These calculated values have been blurred a little, so none is exact

| compound | symmetry | case | theory | remark | result |
|---|---|---|---|---|---|
| monoclinic ZrO2 | - | complex of Ca replacing a Zr atom and Ti on the Zr site | approximate HSE06 | the host may rearrange around Ca_Zr–Ti_Zr(+1); a lower state of Ca_Zr–Ti_Zr(+1) may be missing; the host may rearrange around Ca_Zr–Ti_Zr(0) | charge transition level (+1/0) below the conduction band minimum 4.42 eV |
| polar orthorhombic HfO2 | Pca21 | lanthanum replacing a hafnium atom paired with a silicon atom occupying a hafnium site | approximate HSE06 | some electrons of La_Hf–Si_Hf(-3) may be the host's own | CBM-referenced depth of ε(-1/-3) 0.86 eV |
| zinc-blende InP | F-43m | empty P lattice site with substitutional O on the P site as its nearest neighbour | approximate HSE06 | the host may rearrange around O_P–v_P(+2); at or just beyond a band edge in HSE06 | E_C − ε(+4/+2) 1.94 eV |
| c-Si | - | complex of Ag on the Si site and interstitial H | approximate HSE06 | - | distance of the 0/-1 level below the conduction band 1.05 eV |